| Formula | Symmetry | Theory | Minimum plasma frequency [eV] |
|---|---|---|---|
| BaSr<sub>3</sub>Ti<sub>4</sub> | No. 123 | ML-r2SCAN | 1.0 |
| Mo<sub>2</sub>NiPt | No. 123 | ML-r2SCAN | 4.8 |
| Eu2ZnSiO2S2 | P3m1 | ML-r2SCAN | 0.3 |
| Sc<sub>2</sub>WRh<sub>9</sub> | No. 123 | ML-r2SCAN | 4.6 |
| Ba<sub>3</sub>Ho<sub>2</sub>Zn<sub>3</sub> | No. 63 | ML-r2SCAN | 1.4 |
| CaSc2Ru9 | R-3m | ML-r2SCAN | 3.2 |
| Ba<sub>2</sub>Rh<sub>4</sub>PtSn<sub>3</sub> | No. 115 | ML-r2SCAN | 1.6 |
| SmNiO<sub>3</sub> | No. 167 | ML-r2SCAN+U | 2.8 |
| NiMoPt<sub>2</sub> | No. 65 | ML-r2SCAN | 4.5 |
| BaAsBi<sub>2</sub> | No. 123 | ML-r2SCAN+rVV10 | 5.5 |
| IrPd<sub>4</sub>Zn<sub>5</sub> | No. 123 | ML-r2SCAN | 5.1 |
| Ba2Co3SnSb4 | P-4m2 | ML-r2SCAN | 1.3 |
| Ba<sub>2</sub>LiGa<sub>4</sub>Ge<sub>2</sub>Rh<sub>4</sub> | No. 129 | ML-r2SCAN | 2.0 |
| RhNbBa | No. 62 | ML-r2SCAN | 1.5 |
| Y<sub>6</sub>Nb<sub>5</sub>Al<sub>9</sub>In<sub>7</sub> | No. 42 | ML-r2SCAN | 1.6 |
| TmPtSi2 | Immm | ML-r2SCAN | 2.5 |
| CaAu<sub>8</sub>Zn<sub>4</sub> | No. 139 | ML-r2SCAN | 5.9 |
| Zn3Cr9Ag6Pt10 | P2/m | ML-r2SCAN | 1.8 |
| LaMgAl<sub>7</sub>Zn<sub>7</sub> | No. 6 | ML-r2SCAN | 3.6 |
| Ca<sub>2</sub>Pd<sub>3</sub>Ga<sub>4</sub>Sn | No. 44 | ML-r2SCAN | 3.6 |
| IrBr<sub>3</sub>N<sub>2</sub>Cl | No. 12 | ML-r2SCAN+rVV10 | 0.3 |
| Sc<sub>5</sub>Nb<sub>5</sub>P<sub>6</sub> | No. 38 | ML-r2SCAN | 1.7 |
| Rh<sub>4</sub>GaFe<sub>5</sub> | No. 123 | ML-r2SCAN | 3.6 |
| Ba<sub>2</sub>RhTe | No. 160 | ML-r2SCAN+rVV10 | 1.0 |